## amorphous Ti46Al29La25 oxide
ML-r2SCAN+rVV10 results
remark: a learned potential made the glass
Young's modulus (Y): 110 GPa

## a-NbYSiH (atomic ratio Nb:Y:Si:H = 18:11:62:9, 2.319 g/cm3)
ML-r2SCAN+rVV10 results
remark: a learned potential made the glass
Young's modulus (Y): 120 GPa

## a-Y13.8Ti13.1Al10.5O62.6
ML-r2SCAN+rVV10 results
remark: a learned potential made the glass
Young's modulus (Y): 124 GPa

## a-GeSeS (atomic ratio Ge:Se:S = 7:25:68)
ML-r2SCAN+rVV10 results
remark: a learned potential made the glass
Young's modulus (Y): 11 GPa